Output of a DFT surrogate for known or invented materials

When Cl1 La1 O1 (P4/nmm) is calculated with ML-DFT (r2SCAN), the isotropic average of the lattice thermal conductivity tensor at 300 K without isotopic disorder (phonon Boltzmann equation, r2SCAN meta-GGA) is 5.5 W/(m·K).
When CsCdCl3 (cesium cadmium chloride) (Pnma) (at 300 K) is calculated with ML-r2SCAN+rVV10, the monoisotopic lattice thermal conductivity is 0.79 W/(m·K).